These calculated values have been blurred a little, so none is exact.

When the aluminum-tantalum pair (Al_Zr–Ta_Hf) in HfZrO4 (Pc, monoclinic, an ordered alloy) is treated with approximate r2SCAN, the transition level ε(-/2-) measured from the VBM is 4.6 eV.
The approximate HSE06 functional places the migration barrier along [0 0 1] for zinc hopping between interstitial positions in rutile SnO2 (P42/mnm, tetragonal, charge state +2) (remark: The lowest form's or the saddle's largest moves, in the smaller cell and then in HSE06, add up to over 0.8 Å, so HSE06's value is less sure) at 0.28 eV.
The approximate HSE06 number for the three-dimensional migration energy of Sb migration by the interstitial mechanism in GaAs (F-43m, zinc-blende, charge +1) is 1.42 eV.
Method: approximate r2SCAN+rVV10 with HSE06 band edges; property: ΔEv (PbI2 relative to WTe2); structure: WTe2 on PbI2 (remark: this method failed a lab check: barrier for holes); value: about -2.35 eV.
Based on approximate r2SCAN+rVV10 with HSE06 band edges, the ΔEv (ZrO2 relative to Lu2Si2O7) for a monoclinic ZrO2(110)/Lu2Si2O7(110) junction is estimated at about -0.03 eV.
The transition level ε(+/0) measured from the VBM for the germanium-titanium pair (Ge_Zr–Ti_Zr) in monoclinic ZrO2, according to approximate PBE0, is about 0.8 eV.
Checked the approximate PBE0 transition level ε(0/-) measured from the VBM for the lanthanum-silicon pair (La_Hf–Si_Hf) in monoclinic HfO2 and got about 1.63 eV.
In approximate r2SCAN, the E_rel (lowest found at r = 5.92 Å, q = -2, zero at the nearest pair) associated with the silicon-vacancy pair (Si_In–Vac_In) in CuAu-type InGaAs2 (an ordered alloy) is 0.5 eV.
For reference, the approximate r2SCAN E_rel (lowest found at r = 3.22 Å, q = +2, zero at the nearest pair) for the chlorine-hafnium pair (Cl_O–Hf_Al) in corundum (Al2O3) is about -0.25 eV.
The approximate HSE06 transition level ε(-/3-) measured down from the CBM for the calcium-scandium pair (Ca_Zr–Sc_Zr) in monoclinic ZrO2 (P21/c, monoclinic) (remark: the host may rearrange around Ca_Zr–Sc_Zr(-1)) is about 3.09 eV.
Method: approximate r2SCAN with HSE06 band edges; property: p-type Schottky barrier; structure: the GdSi/Si(100) contact, with Ga segregated at the interface (remark: this method failed its lab check; 4f levels left out); value: about 0.97 eV.
For indium hopping between interstitial positions in rutile SnO2 (P42/mnm, tetragonal, charge state +3), the migration barrier along [0 0 1] expected from approximate r2SCAN is about 0.34 eV.
System: the carbon-gallium pair (C_O–Ga_i) in monoclinic Ga2O3; functional: approximate r2SCAN; metastable transition level ε(5+/4+) measured from the VBM: about 1.1 eV.
The transition level ε(0/-) measured from the VBM for the aluminum-zirconium pair (Al_Y–Zr_Y) in cubic Y2O3, according to approximate PBE0, is about 5.7 eV.
